Estimates from a network trained on simulations for possibly hypothetical materials (not calculations)

1. Mo47ReC48 [Pm]: ML-r2SCAN predicted bandgap energy 0.0 eV
2. TiAsO4 [C2/m], at 300 K: ML-r2SCAN+rVV10 phonon thermal conductivity of the isotopically pure crystal 7 W/(m K)
3. Ca2Y2S5 [P-42_1c]: ML-r2SCAN ion-clamped dielectric constant (r²SCAN) 5.9
4. amorphous Hf33Te49As18: ML-r2SCAN+rVV10 (remark: a learned potential made the glass) volumetric mass density 7.8 g/cm³